Estimated by a model fitted to DFT

{"compound": "α-Al2O3", "system": "nitrogen substituting for oxygen next to a Li_i interstitial", "method": "estimated HSE06", "remark": "shallow levels aren't counted", "+1/0 level, VBM-referenced [eV]": 2.31}
{"compound": "crystalline InGaZnO4, with Ga and Zn ordered in rows", "system": "Ca on In's site next to Hf on In's site", "method": "surrogate HSE06", "remark": "shallow levels aren't counted", "thermodynamic charge transition level (+1/0) from the valence band [eV]": 0.16}